We used a machine-learned model to estimate what the named method would give for every value below; these are not calculations or measurements. Some random noise has been added.

Modelling a pair of adjacent defects in Si (Fd-3m) comprising the Ni-on-Si substitution and Ti at a site normally held by Si with estimated HSE06, one finds that the defect-pair binding energy (all species neutral, positive for attraction) is 1.5 eV.
Evaluating the work of separation after relaxation for Ru-ended RuSi(111) (caesium chloride structure) coated with Nb(110), with Cl at a dose of 2.6e14 cm^-2 at the boundary (remark: not checked against measurements) with estimated r2SCAN gives 2.18 J/m2.
The estimated HSE06 result for the binding energy (separated minus paired, all defects neutral) of a complex of an added S atom on top of the layer and an adsorbed Cr atom at nearest-neighbour separation in monolayer WS2 is 3.78 eV.
Going by estimated r2SCAN, the minimum segregation energy (interface minus semiconductor interior, at the most favourable site) for an extra Na atom between lattice sites at the interface that SiGe(001) forms with Y2In (remark: an idealized interface) should be about -0.5 eV.
Estimated HSE06 puts the binding energy (cost of moving the two defects far apart, all species neutral) for SiGe, ordered as zinc blende (the real alloy is random) containing substitutional Nb on the Si site and Sn on the Ge sublattice as nearest neighbours at about 0.15 eV.
Estimated segregation energy (final minus initial energy as the dopant leaves the semiconductor interior for the best interface site) for the Fe interstitial at the buried interface of HfZn2 (relaxed from COD 7221109)-covered Si(001) (remark: an idealized interface) (estimated r2SCAN): -2.6 eV.
The predicted defect binding energy (pair and separate parts all uncharged, positive means bound) for SiGe (F-43m) containing the Br_Si substitutional defect and Re substituting for Si as nearest neighbours, using estimated HSE06, is 1.9 eV.
What does estimated HSE06 give for the binding energy (separated minus paired, all defects neutral) of a complex of substitutional Li on the Mo site and a vacancy on the Se sublattice at nearest-neighbour separation in monolayer MoSe2? 2.8 eV.
The table lists the estimated HSE06 defect-pair binding energy (all species neutral, positive for attraction) for the nearest-neighbour configuration of Mo at an interstitial site and a single Nb atom replacing Zn in zinc-blende ZnS as 2.2 eV.
Note that the estimated r2SCAN interfacial segregation energy (energy at the preferred interface site, taking the semiconductor interior as zero) for Zn at an interstitial site where ErAs meets SiGe(001) (remark: an idealized interface) is -3.44 eV.
In estimated HSE06, the pair binding energy associated with one W atom in an interstitial position trapped at the O vacancy in hafnon, HfSiO4 (remark: all defects neutral) is 3.51 eV.
If you need the pair stabilization energy (energy saved by combining two neutral defects into a neutral complex) for Mo at an interstitial site as a nearest neighbour of a single Cd atom replacing N in Si2N2O, estimated HSE06 gives 4.80 eV.
The estimated r2SCAN+rVV10 functional places the relaxed interfacial work of separation for Pt(111)/orthorhombic perovskite-type LaInO3(001) with S at 10.3 atoms per nm² between film and substrate (remark: this method failed a lab check: a work of adhesion's change between two substrates) at about 0.7 J/m2.
